Surrogate-model predictions

Compound	Symmetry	Case	Method	Remark	Result
alpha-Al2O3	-	Mg(Al)–Mg(Al)	ML-predicted HSE06 hybrid DFT	shallow levels aren't counted	transition level ε(2−/−) measured from the VBM 1.44 eV
4H-SiC	-	interstitial titanium (Ti(i)) diffusion, 1+ charge state	ML-HSE06 hybrid DFT	-	migration barrier 3.08 eV
orthorhombic YF3	-	interstitial tungsten (W(i)) diffusion, neutral charge state	ML-predicted r2SCAN meta-GGA	-	migration barrier 1.22 eV
Si	-	complex formed by vanadium in an interstitial position and a tellurium substitutional	surrogate HSE06 hybrid DFT	shallow levels aren't counted	transition level ε(0/+) measured from the VBM 1.05 eV
monoclinic HfO2	P21/c	Sn on Hf's site next to interstitial N	ML-estimated HSE06 hybrid DFT	shallow levels aren't counted	transition level ε(2+/3+) measured from the VBM 1.19 eV
diamond (C)	-	Cl(i)–Si(C)	estimated HSE06 hybrid DFT	shallow levels aren't counted	transition level ε(−/0) measured down from the CBM 1.11 eV
alpha-quartz SiO2	P3_221, trigonal	K(i)–Va(O)	surrogate HSE06 hybrid DFT	-	E_bind for E_F at midgap (positive means attraction) 0.15 eV
beta-Ga2O3	-	Ta(Ga)–Ca(Ga)	estimated HSE06 hybrid DFT	-	E_bind for (Ca(Ga)-Ta(Ga))^+ from Ca(Ga)^- + Ta(Ga)^2+ (positive means attraction) 1.03 eV
monoclinic ZrO2	P2_1/c, monoclinic	Ti(Zr)–Na(Zr)	ML-predicted HSE06 hybrid DFT	-	E_bind for (Na(Zr)-Ti(Zr))^+ from Na(Zr)^+ + Ti(Zr)^0 (positive means attraction) 0.4 eV
Cu	-	migration of the Zn(Cu)–Va(Cu) pair	surrogate r2SCAN meta-GGA	-	migration barrier 0.82 eV
zinc-blende GaAs	F-43m	Cu on Ga's site next to interstitial N	estimated HSE06 hybrid DFT	shallow levels aren't counted	transition level ε(−/0) measured from the VBM 0.23 eV
diamond-cubic Ge	Fd-3m	O on Ge's site next to interstitial F	surrogate HSE06 hybrid DFT	-	E_bind for (O(Ge)-F(i))^- from O(Ge)^0 + F(i)^- (positive means attraction) 1.1 eV
C-type Y2O3	-	Sc(Y)–P(Y)	ML-predicted HSE06 hybrid DFT	-	E_bind for E_F at the CBM (positive means attraction) 0.12 eV
hafnon (HfSiO4)	-	Cl(O)–As(Si)	ML-HSE06 hybrid DFT	-	E_bind for E_F at the VBM (positive means attraction) -0.37 eV
GaN (gallium nitride)	-	Ni(i)–Cu(i)	ML-HSE06 hybrid DFT	-	E_bind for (Cu(i)-Ni(i))^2+ from Cu(i)^+ + Ni(i)^+ (positive means attraction) -0.18 eV
rutile SnO2	P42/mnm	F on O's site next to Mg on Sn's site	estimated HSE06 hybrid DFT	shallow levels aren't counted	transition level ε(0/+) measured from the VBM 0.63 eV